compound	space group	functional	electronic density of states at the Fermi level N(E_F) [per eV per atom]
Sc4Nb3In3W	P-3m1	ML-DFT (r2SCAN)	0.660
V3ScC2Te2	Immm	ML-DFT (r2SCAN)	0.449
InPd5Si	P4/mmm	ML-DFT (r2SCAN)	0.260
ordered NbIn0.25Ga0.75	I4/mmm	ML-DFT (r2SCAN)	0.423
AuPdInVCa8	C2/c	ML-DFT (r2SCAN)	0.510
ZnNiNb	P-62m	ML-DFT (r2SCAN)	0.496
In2Cr3V	P4mm	ML-DFT (r2SCAN)	0.425
MoP4	P4/mmm	ML-DFT (r2SCAN)	0.158